Predictions of a model fitted to DFT for possibly hypothetical materials

glassy Ga10Sb20Te59S11 by ML-HSE06 hybrid DFT (remark: a learned potential made the glass) -> predicted gap without tail states 1.31 eV
amorphous Ge19Sb27Te54 by ML-HSE06 hybrid DFT (remark: a learned potential made the glass) -> predicted gap without tail states 1.20 eV